Approximate values from a learned model for possibly hypothetical materials (not calculations)

1. a-SnGeSe (atomic ratio Sn:Ge:Se = 13:27:60): ML-r2SCAN (remark: a learned potential made the glass) dielectric constant κ (static) 17.3
2. a-Ga–In–O (20.8 at.% Ga, 19.2 at.% In and 60 at.% O): ML-r2SCAN (remark: a learned potential made the glass) dielectric constant κ (static) 13.8
3. a-Si–Ta–Ca–O (26.9 at.% Si, 3.4 at.% Ta, 3.7 at.% Ca and 66 at.% O): ML-r2SCAN (remark: a learned potential made the glass) dielectric constant κ (static) 5.55
4. amorphous Sc55Ge40Zr5 oxynitride with 18% N: ML-r2SCAN (remark: a learned potential made the glass) dielectric constant κ (static) 16.1
5. a-W–B–O–N (21.6 at.% W, 11.7 at.% B, 35.4 at.% O and 31.4 at.% N): ML-r2SCAN (remark: a learned potential made the glass) dielectric constant κ (static) 13.6
6. a-GaGeSe (atomic ratio Ga:Ge:Se = 14:52:34): ML-r2SCAN (remark: a learned potential made the glass) dielectric constant κ (static) 19.4
7. a-Ba–Ge–Sc–O (16.5 at.% Ba, 15.3 at.% Ge, 8.5 at.% Sc and 59.8 at.% O): ML-r2SCAN (remark: a learned potential made the glass) dielectric constant κ (static) 12.6
8. a-Mg–Ge–O (23.5 at.% Mg, 17.7 at.% Ge and 58.8 at.% O): ML-r2SCAN (remark: a learned potential made the glass) dielectric constant κ (static) 9.7
9. a-Ta–Ti–Si–O (19 at.% Ta, 7.8 at.% Ti, 3.3 at.% Si and 69.8 at.% O): ML-r2SCAN (remark: a learned potential made the glass) dielectric constant κ (static) 18.1
10. a-GeSeS (atomic ratio Ge:Se:S = 13:62:25): ML-r2SCAN (remark: a learned potential made the glass) dielectric constant κ (static) 6.77
11. a-Si–Ca–P–O (21.9 at.% Si, 12.6 at.% Ca, 2.6 at.% P and 62.9 at.% O): ML-r2SCAN (remark: a learned potential made the glass) dielectric constant κ (static) 6.89
12. a-Zr–Ca–Al–O–N (30.2 at.% Zr, 7 at.% Ca, 1.6 at.% Al, 44.1 at.% O and 17.1 at.% N): ML-r2SCAN (remark: a learned potential made the glass) dielectric constant κ (static) 23.8
13. a-Si–In–B–O (25.5 at.% Si, 5.6 at.% In, 3.8 at.% B and 65.1 at.% O): ML-r2SCAN (remark: a learned potential made the glass) dielectric constant κ (static) 5.08
14. amorphous B66Y22Si12 oxide: ML-r2SCAN (remark: a learned potential made the glass) dielectric constant κ (static) 6.98
15. amorphous In69Sn14W11Si6 oxide: ML-r2SCAN (remark: a learned potential made the glass) dielectric constant κ (static) 15.7
16. a-GaGeSe (atomic ratio Ga:Ge:Se = 39:34:27): ML-r2SCAN (remark: a learned potential made the glass) dielectric constant κ (static) 17.7
17. a-Hf–Zr–Al–Ba–O–N (17.2 at.% Hf, 13 at.% Zr, 4.2 at.% Al, 3.8 at.% Ba, 44.5 at.% O and 17.3 at.% N): ML-r2SCAN (remark: a learned potential made the glass) dielectric constant κ (static) 20.9
18. amorphous Si47K28Na25 oxide: ML-r2SCAN (remark: a learned potential made the glass) dielectric constant κ (static) 6.29
19. a-Si–In–O (29.6 at.% Si, 4.4 at.% In and 65.9 at.% O): ML-r2SCAN (remark: a learned potential made the glass) dielectric constant κ (static) 4.77
20. amorphous Hf68Nb24Ta8 oxide: ML-r2SCAN (remark: a learned potential made the glass) dielectric constant κ (static) 20.0
21. amorphous Ca71Ti29 oxide: ML-r2SCAN (remark: a learned potential made the glass) dielectric constant κ (static) 15.4
22. amorphous Ge29As23Sb4Se44: ML-r2SCAN (remark: a learned potential made the glass) dielectric constant κ (static) 14.4
23. a-GaAsTe (atomic ratio Ga:As:Te = 19:59:22): ML-r2SCAN (remark: a learned potential made the glass) dielectric constant κ (static) 18.6
24. a-Si–Al–Ca–O–N (27.9 at.% Si, 8.1 at.% Al, 2.7 at.% Ca, 42.3 at.% O and 19 at.% N): ML-r2SCAN (remark: a learned potential made the glass) dielectric constant κ (static) 6.80
25. a-In–Zn–Ge–O (23.7 at.% In, 12.9 at.% Zn, 5 at.% Ge and 58.4 at.% O): ML-r2SCAN (remark: a learned potential made the glass) dielectric constant κ (static) 14.5
26. a-Ta–Al–Nb–O (17.1 at.% Ta, 9 at.% Al, 5 at.% Nb and 68.8 at.% O): ML-r2SCAN (remark: a learned potential made the glass) dielectric constant κ (static) 14.8
27. a-Y–Al–O (22.8 at.% Y, 17.2 at.% Al and 60 at.% O): ML-r2SCAN (remark: a learned potential made the glass) dielectric constant κ (static) 14.4
28. a-Al–Hf–La–Ti–O (14.8 at.% Al, 10.7 at.% Hf, 7.4 at.% La, 4.1 at.% Ti and 63 at.% O): ML-r2SCAN (remark: a learned potential made the glass) dielectric constant κ (static) 16.8
29. a-GeSiTeSe (atomic ratio Ge:Si:Te:Se = 13:27:36:24): ML-r2SCAN (remark: a learned potential made the glass) dielectric constant κ (static) 10.4
30. amorphous W65Co35 oxynitride with 49% N: ML-r2SCAN (remark: a learned potential made the glass) dielectric constant κ (static) 17.4
31. a-Hf–Al–O–N (26.1 at.% Hf, 10.1 at.% Al, 56.8 at.% O and 7 at.% N): ML-r2SCAN (remark: a learned potential made the glass) dielectric constant κ (static) 17.5
32. a-Zn–Sn–Al–W–O (25.1 at.% Zn, 8.4 at.% Sn, 5.9 at.% Al, 2.5 at.% W and 58.2 at.% O): ML-r2SCAN (remark: a learned potential made the glass) dielectric constant κ (static) 13.6